Within ML-r2SCAN+rVV10 with HSE06 band edges, monolayer WSSe (S side down) on IrTe2 (remark: this method failed a lab check) is found to have an n-type Schottky barrier of 0.8 eV.
AgCaP (space group P2₁/m, monoclinic) was studied in ML-HSE06 hybrid DFT, where its predicted bandgap equals 0.5 eV.
A (010) slab of CsI₃LiTl (space group Cmcm, orthorhombic) (from the bulk band edges) was studied in ML-r2SCAN+rVV10, where its E_vac − E_VBM equals 5.3 eV.
VB₂ on In₂AsP(001) was studied in ML-r2SCAN meta-GGA, where its energy per unit interface area equals 1.6 J/m2.
Within ML-HSE06 hybrid DFT, Ni₂Pd₄Pt₃ (space group C2/m, monoclinic) is found to have a predicted bandgap of 0.0 eV.
thallium in copper at 750 K was studied in ML-r2SCAN meta-GGA, where its free energy of grain boundary segregation equals -0.7 eV.
Within ML-r2SCAN+rVV10, AcCdCsTe₃ (space group Cmcm, orthorhombic) (at T = 300 K) is found to have a monoisotopic lattice thermal conductivity of 0.8 W m-1 K-1.
Within ML-r2SCAN meta-GGA, a (10-10) slab of CrN₃Ti₄ (space group P6₃/mmc, hexagonal) is found to have an E_ads(H) from r2SCAN of -1.0 eV.
a-Te-Si-As (15 at.% Si and 11 at.% As, balance Te) was studied in ML-r2SCAN+D3 (remark: a learned potential made the glass), where its formation energy equals 0.1 eV per atom.
Within ML-r2SCAN+rVV10, YNiSb(110) on top of SiGe(110) (remark: this method failed a lab check) is found to have a work of separation W_sep of 2.1 J/m2.
A (110) slab of Se₈Zr₅ (space group F-43m, cubic) was studied in ML-r2SCAN+rVV10, where its surface energy per unit area equals 0.6 J/m2.
Within ML-r2SCAN+rVV10, C₁₂H₁₆N₂OBa (space group P-1, triclinic) is found to have a mh of 9 mₑ.
ZrIr₃ on InAlAs₂(001) was studied in ML-r2SCAN with HSE06 band edges (remark: this method failed a lab check), where its n-type Schottky barrier equals 0.6 eV.
Within ML-r2SCAN+rVV10, MoNb₃Se₈ (space group P6₃/mmc, hexagonal) is found to have a bulk modulus B of 47 GPa.
TiSi₂(010) (Cmcm) on top of Au(111) was studied in ML-r2SCAN+rVV10 (remark: this method failed a lab check), where its work of separation W_sep equals 2.7 J/m2.
Within ML-r2SCAN meta-GGA, a (101) slab of GaLa₃S₅Se (space group Pnma, orthorhombic) (from the bulk band edges) is found to have an E_vac − E_VBM of 5.7 eV.